# Properties predicted by machine learning (not calculations)

We ran ML-DD-r2SCANH with spin-orbit coupling on Na2NiO3 [C2/m, No. 12] and found that its excess of the least direct gap over the band gap by DD-r2SCANH is 0.136 eV. When Cs2Zn3H8 [P2_1/c, No. 14] is calculated with ML-DD-r2SCANH with spin-orbit coupling, the excess of the least direct gap over the band gap by DD-r2SCANH is 0.065 eV. When CaTiTa2O8 [Immm, No. 71] is calculated with ML-DD-r2SCANH with spin-orbit coupling, the excess of the least direct gap over the band gap by DD-r2SCANH is 0.041 eV. We ran ML-DD-r2SCANH on K2Si4O9 [C2/m, No. 12] and found that its excess of the least direct gap over the band gap by DD-r2SCANH is 0.040 eV. We ran ML-DD-r2SCANH with spin-orbit coupling on La2Hf2O5S2 [I4/mmm, No. 139] and found that its excess of the least direct gap over the band gap by DD-r2SCANH is 0.000 eV. We ran ML-DD-r2SCANH with spin-orbit coupling on Tl4ZnO3 [Cc, No. 9] and found that its excess of the least direct gap over the band gap by DD-r2SCANH is 0.239 eV. We ran ML-DD-r2SCANH with spin-orbit coupling on SrTl4Hg2PbCl8 [P-42_1m, No. 113] and found that its excess of the least direct gap over the band gap by DD-r2SCANH is 0.157 eV. When Ra2Y(BO3)2Cl [P21/m] is calculated with ML-DD-r2SCANH with spin-orbit coupling, the excess of the least direct gap over the band gap by DD-r2SCANH is 0.016 eV. We ran ML-DD-r2SCANH with spin-orbit coupling on Zn2InSbO6 [R3, No. 146] and found that its excess of the least direct gap over the band gap by DD-r2SCANH is 0.023 eV. We ran ML-DD-r2SCANH with spin-orbit coupling on NaYS2 [R-3m] and found that its excess of the least direct gap over the band gap by DD-r2SCANH is 0.985 eV. When AlCdBi2SbSe4 [Pca21] is calculated with ML-DD-r2SCANH with spin-orbit coupling, the excess of the least direct gap over the band gap by DD-r2SCANH is 0.120 eV. When HfPbO4 [Pmmm] is calculated with ML-DD-r2SCANH with spin-orbit coupling, the excess of the least direct gap over the band gap by DD-r2SCANH is 0.010 eV. We ran ML-DD-r2SCANH with spin-orbit coupling on CuCa2GaTe4 [I-4, No. 82] and found that its excess of the least direct gap over the band gap by DD-r2SCANH is 0.014 eV. When Sr2Be3Sc2GeO10 [R3m] is calculated with ML-DD-r2SCANH with spin-orbit coupling, the excess of the least direct gap over the band gap by DD-r2SCANH is 0.005 eV. When Ca2Sn5C6N12 [Pnma, No. 62] is calculated with ML-DD-r2SCANH, the excess of the least direct gap over the band gap by DD-r2SCANH is 0.048 eV. We ran ML-DD-r2SCANH with spin-orbit coupling on Sr4TeO3 [Imm2, No. 44] and found that its excess of the least direct gap over the band gap by DD-r2SCANH is 0.020 eV.